Output of a DFT surrogate for known or invented materials (not calculations)

* tetragonal Hf4Sc20Cu7Pd (space group I4/mmm): ML-DFT (r2SCAN) elastic constant (C13) 58 GPa
* orthorhombic Y6ScMg5 (space group Immm): ML-DFT (r2SCAN) elastic constant (C13) 23 GPa
* orthorhombic LaNi5P2 (space group Immm): ML-DFT (r2SCAN) elastic constant (C13) 118 GPa
* LaAuSi (space group P21/c): ML-DFT (r2SCAN) elastic constant (C13) 63 GPa
* rhombohedral Au3ScSe3 (space group R-3): ML-DFT (r2SCAN) elastic constant (C13) 36 GPa
* PtAu2ZrO5 (space group P4mm): ML-DFT (r2SCAN) elastic constant (C13) 115 GPa
* monoclinic Ca2NiF6 (space group P2_1/c): ML-r²SCAN+U elastic constant (C13) 33 GPa
* Ag2CdSiSe2S2 (space group C2): ML-r²SCAN+rVV10 elastic constant (C13) 45 GPa